{"compound": "cubic MoAl6Cd4O16", "space_group": "I-43m, #217", "method": "ML-HSE06", "electronic contribution to the dielectric constant": 2.82}
{"compound": "interface of Zn0.3125Cd0.6875Te with MgS0.125Te0.875, coherently strained to (001)-oriented CdTe", "method": "ML-HSE06 with spin–orbit coupling", "remark": "this method failed a lab check", "VBO (Zn0.3125Cd0.6875Te relative to MgS0.125Te0.875) [eV]": 0.69}
{"compound": "single-layer WSi2N4 supported on Ru(0001)", "method": "ML-r²SCAN+rVV10 with HSE06 band edges", "remark": "this method failed a lab check", "φBn [eV]": 0.99}
{"compound": "tetragonal TiTl3Br4", "space_group": "I4/mmm, #139", "method": "ML-r²SCAN+rVV10", "effective mass of holes [m_e]": 4.3}
{"compound": "monoclinic Al7RhBi4O18", "space_group": "P2, #3", "method": "ML-r²SCAN+U", "effective mass of holes [m_e]": 5.7}
{"compound": "triclinic Nb2Bi4O11", "space_group": "P-1, #2", "method": "an ML model of an optimally tuned hybrid with spin-orbit coupling", "estimated bandgap energy [eV]": 3.70}
{"compound": "tetragonal BeZnTe2", "space_group": "I-42d, #122", "system": "point defect V_Te, in the growth that favours it most", "method": "ML-r²SCAN+rVV10 with HSE06 band edges", "remark": "further charges may be stable", "defect formation energy at mid-gap [eV]": 2.74}
{"compound": "trigonal Cs3ScAs2O8", "space_group": "P-3m1, #164", "system": "(0001) surface", "method": "ML-r²SCAN", "valence band maximum below the vacuum level [eV]": 5.13}